Machine-learning estimates, not calculations

| Formula | Theory | Remark | Work of separation [J/m2] |
|---|---|---|---|
| Pm-3m Ni3Si(100) on Fddd InOF(011) | ML-predicted r2SCAN+rVV10 | this method failed a lab check: work of separation | 1.64 |
| P63/mmc Zn(0001) on F-43m ScPtSb(110) | ML-predicted r2SCAN+rVV10 | this method failed a lab check: work of separation | 1.54 |
| fcc Au(100)/bcc Cs(110) | ML-predicted r2SCAN+rVV10 | - | 1.19 |
| cubic Ir(110)/L12 ScRh3(100) | ML-predicted r2SCAN+rVV10 | - | 4.93 |
| hexagonal NbSi2(0001)/orthorhombic FeP2(010) | ML-predicted r2SCAN+rVV10 | this method failed a lab check: work of separation | 2.68 |
| tetragonal Y2BiO2(001)/orthorhombic CaZrO3(001) | ML-predicted r2SCAN+rVV10 | this method failed a lab check: work of separation | 1.38 |
| orthorhombic Pt2Ge3(100)/rhombohedral NaYS2(0001) | ML-predicted r2SCAN+rVV10 | this method failed a lab check: work of separation | 0.91 |
| orthorhombic BaPd(010)/tetragonal TaO2(110) | ML-predicted r2SCAN+rVV10 | - | 1.28 |